{"compound": "Ga2Ag2Mg2La", "space_group": "R-3m, #166", "method": "ML-r2SCAN", "unscreened plasma energy (minimum over polarisation directions) [eV]": 4.18}
{"compound": "Sn4Ag3MgCa2", "space_group": "P-4m2, #115", "method": "ML-r2SCAN", "elastic modulus c13 [GPa]": 47}
{"compound": "GaInMgS4", "space_group": "I-4, #82", "system": "temp. 300 K", "method": "ML-r2SCAN+rVV10", "κ-weighted median phonon relaxation time [ps]": 38.2}
{"compound": "AlAgGeTe4", "space_group": "I-4, #82", "system": "temp. 300 K", "method": "ML-r2SCAN+rVV10", "c-axis lattice thermal conductivity [W/(m·K)]": 2.57}
{"compound": "AuIr2Ga", "space_group": "P4/mmm, #123", "method": "ML-r2SCAN", "daylight transmission at 10 nm thickness [%]": 20.1}
{"compound": "Al11Se16", "space_group": "P-4m2, #115", "method": "ML-r2SCAN", "R at λ = 650 nm [%]": 14.5}
{"compound": "In2TeS6", "space_group": "P321, #150", "method": "ML-r2SCAN", "characteristic Debye temperature Θ [K]": 239}
{"compound": "NiFeO3", "space_group": "R3", "method": "ML-r2SCAN+U", "highest phonon frequency ω_max [cm⁻¹]": 640}
{"compound": "SnGa4O7", "space_group": "Pmn2_1, #31", "method": "ML-r2SCAN", "Eb (electron polaron) [meV]": 121}
{"compound": "KAlBi", "space_group": "P21/c", "method": "ML-r2SCAN+rVV10", "vib. free energy (1000 K) [meV/atom]": -492}
{"compound": "KScS2O8", "space_group": "P-3m1, #164", "method": "ML-r2SCAN with spin–orbit coupling", "spin-splitting strength α in the conduction band [eV Å]": 0.0000}
{"compound": "amorphous Zn59Ga38Sb3 oxide", "method": "ML-r2SCAN+rVV10", "remark": "a learned potential made the glass", "average bond length [Å]": 1.944}
{"compound": "Bi2Sn3ZnLa3", "space_group": "P-62m, #189", "method": "ML-r2SCAN+rVV10", "imaginary part of the interband dielectric function at 3 eV": 17.1}
{"compound": "Al7Au2Ca3", "space_group": "R-3m, #166", "method": "ML-r2SCAN", "imaginary part of the interband dielectric function at 1.25 eV": 27.8}
{"compound": "Sc9Er6N5O35", "space_group": "C2/m, #12", "method": "ML-HSE06", "electronic part of the polarisability (αel) [Å³ per formula unit]": 59.4}
{"compound": "Al3Pd2Ce", "space_group": "P6/mmm, #191", "method": "ML-r2SCAN", "imaginary part of the interband dielectric function at 1.25 eV": 22.2}
{"compound": "AlCrMoO6", "space_group": "P31c", "method": "ML-r2SCAN+U", "E(next same-spin CB) − E(lowest CB) [eV]": 0.04}
{"compound": "IrFe6Ge", "space_group": "P4/mmm, #123", "method": "ML-r2SCAN", "unscreened Drude plasma energy [eV]": 5.08}
{"compound": "AlPdLa", "space_group": "R-3c, #167", "method": "ML-r2SCAN", "R at λ = 550 nm [%]": 55.9}
{"compound": "Ir2RuNb3", "space_group": "Cmmm, #65", "method": "ML-r2SCAN", "interband ε2 averaged over 800–2500 nm": 22.3}
{"compound": "barium hexatitanate (BaTi6O13)", "space_group": "P-1, #2", "system": "temp. 300 K", "method": "ML-r2SCAN", "κ-weighted median phonon relaxation time [ps]": 5.4}
{"compound": "V4SnS8", "space_group": "I-4m2, #119", "method": "ML-r2SCAN", "predicted aV (lowest direct gap) [eV]": 0.79}
{"compound": "I-4 Cu2ZnGeTe4(100) on F-43m CdS(110), fit 3", "method": "ML-r2SCAN+rVV10", "interfacial dipole [eV]": -0.17}
{"compound": "TaHfB2", "space_group": "Pmmn, #59", "method": "ML-r2SCAN", "imaginary part of the interband dielectric function at 2 eV": 18.6}